- CeSiF [P6_3mc, hexagonal]: ML-estimated lattice parameter a ~ 4.564 ångströms
Actually the ML-estimated a-axis lattice constant of FeScMgO4 (space group R-3m) is 0.5980 nm.